{"formula": "CoNb on amorphous HfO2", "xc": "ML-DFT (r2SCAN)", "remark": "a learned potential made the glass", "unrelaxed work of separation [J/m²]": 2.90}
{"formula": "film of crystalline W3PtC4 on HfSiO4", "xc": "ML-DFT (r2SCAN)", "remark": "a learned potential made the glass", "unrelaxed work of separation [J/m²]": 0.89}
{"formula": "film of PtCo on ZrO2, with 7 O/nm² at the interface", "xc": "ML-DFT (r2SCAN)", "remark": "a learned potential made the glass", "unrelaxed work of separation [J/m²]": 2.50}
{"formula": "CdNi on amorphous Al2O3 with 4.5 O/nm² between them", "xc": "ML-DFT (r2SCAN)", "remark": "a learned potential made the glass", "unrelaxed work of separation [J/m²]": 2.27}
{"formula": "film of LuTa on HfSiO4, with 7 O/nm² at the interface", "xc": "ML-DFT (r2SCAN)", "remark": "a learned potential made the glass", "unrelaxed work of separation [J/m²]": 2.53}
{"formula": "film of crystalline Nb3Os on ZrO2, with 4.5 O/nm² at the interface", "xc": "ML-DFT (r2SCAN)", "remark": "a learned potential made the glass", "unrelaxed work of separation [J/m²]": 3.63}
{"formula": "film of crystalline W3MoC4 on HfO2", "xc": "ML-DFT (r2SCAN)", "remark": "a learned potential made the glass", "unrelaxed work of separation [J/m²]": 1.62}
{"formula": "film of Ir3Pb on SiO2", "xc": "ML-DFT (r2SCAN)", "remark": "a learned potential made the glass", "unrelaxed work of separation [J/m²]": 0.13}
{"formula": "WTc on amorphous HfO2", "xc": "ML-DFT (r2SCAN)", "remark": "a learned potential made the glass", "unrelaxed work of separation [J/m²]": 2.74}
{"formula": "film of Bi3Hf on HfO2", "xc": "ML-DFT (r2SCAN)", "remark": "a learned potential made the glass", "unrelaxed work of separation [J/m²]": 1.04}
{"formula": "film of TaHf on HfO2", "xc": "ML-DFT (r2SCAN)", "remark": "a learned potential made the glass", "unrelaxed work of separation [J/m²]": 3.72}
{"formula": "crystalline Nb3Ru on amorphous HfSiO4", "xc": "ML-DFT (r2SCAN)", "remark": "a learned potential made the glass", "unrelaxed work of separation [J/m²]": 2.16}